Predictions of a model fitted to DFT for real and hypothetical materials

At the ML-DFT-r2SCAN level, amorphous Fe$_{0.39}$Co$_{0.27}$Zn$_{0.16}$Si$_{0.18}$ alloy (remark: a learned potential made the glass) shows a density of 7.39 g/cm³. According to ML-r2SCAN+rVV10, a-Ga$_{0.67}$Ti$_{0.18}$Hf$_{0.15}$O$_{1.67}$ (remark: a learned potential made the glass) has a density of 5.74 g/cm³. At the ML-r2SCAN+rVV10 level, a-S-Si-Ga (10 at.% Si and 10 at.% Ga, balance S) (remark: a learned potential made the glass) shows a density of 2.23 g/cm³. At the ML-r2SCAN+rVV10 level, amorphous Zn66In34 oxide (remark: a learned potential made the glass) shows a density of 6.12 g/cm³.